Estimated by a model fitted to DFT

With ML-predicted HSE06, we obtain for a single Ti atom replacing C next to Al at a site normally held by C in 4H-SiC (remark: shallow levels aren't counted) a transition level above valence band (+3/+2) of 0.11 eV.
Calculations on migration of interstitial As in Sc2O3 (Ia-3) (bixbyite, charge +3) with estimated r2SCAN yield a migration energy of 1.85 eV.
With ML-HSE06, we obtain for a complex of a Ni_Si substitution and Sb on the Si site in Si-I a binding energy (positive if they attract) (Ni_Si(-1) + Sb_Si(+1) → Ni_Si–Sb_Si(0)) of 0.59 eV.
With ML-predicted r2SCAN, we obtain for Sn migration by the interstitial mechanism in Ga2O3 (C2/m) (β-phase, charge 0) a migration barrier of 0.63 eV.
With estimated HSE06, we obtain for the nearest-neighbour configuration of the K interstitial and a vacancy left by a missing O atom in argutite (GeO2) (remark: shallow levels aren't counted) a E(+3/+1) − E_VBM of 2.07 eV.
With ML-predicted HSE06, we obtain for Al on Ti's site next to C on Ti's site in rutile TiO2 (P42/mnm) a binding energy with pair and constituents neutral of 0.51 eV.
Calculations on Si substituting for Ge adjacent to the Be-on-Ge substitution in diamond-cubic Ge (Fd-3m) with ML-estimated HSE06 yield a binding energy of the -2 complex of -0.11 eV.
Calculations on W substituting for Hf next to a Be interstitial in polar orthorhombic HfO2 with estimated HSE06 yield a binding energy (attraction positive) for W_Hf(-3) + Be_i(0) → W_Hf–Be_i(-3) of 1.29 eV.
With surrogate HSE06, we obtain for the As_N-Y_Ga complex in wurtzite GaN (P63mc) a binding energy (positive if they attract) (As_N(+1) + Y_Ga(0) → As_N–Y_Ga(+1)) of -0.16 eV.
With surrogate HSE06, we obtain for K on Al's site next to interstitial Ni in theta-Al2O3 (C2/m) a neutral-state association energy of 5.52 eV.
With estimated HSE06, we obtain for the O vacancy paired with the O vacancy in periclase (MgO) (remark: shallow levels aren't counted) a position of the +2/+1 level above the VBM of 3.26 eV.
With ML-predicted HSE06, we obtain for the Br_O-Si_Hf complex in Hf0.5Zr0.5O2 in hafnia's polar orthorhombic form, with Hf and Zr in alternate (001) planes (remark: shallow levels aren't counted) a transition level above valence band (+4/+3) of 0.54 eV.
Calculations on In substituting for Zr next to Y replacing a Zr atom in monoclinic ZrO2 with estimated HSE06 (remark: shallow levels aren't counted) yield a 0/-2 thermodynamic level below the CBM of 4.04 eV.
With ML-estimated HSE06, we obtain for Ca on the Ga sublattice in the first coordination shell of P on the O sublattice in crystalline InGaZnO4, with Ga and Zn ordered in rows a complex binding energy, Ca_Ga(-1) + P_O(+1) → Ca_Ga–P_O(0) of 0.48 eV.
Calculations on the Ge_Si-Y_Si pair in alpha-quartz SiO2 with ML-predicted HSE06 (remark: shallow levels aren't counted) yield a location of ε(+2/+1) above the valence band edge of 0.15 eV.
With surrogate r2SCAN, we obtain for the +3 state of interstitially diffusing Lu in AlN (wurtzite) an activation energy for migration of 1.61 eV.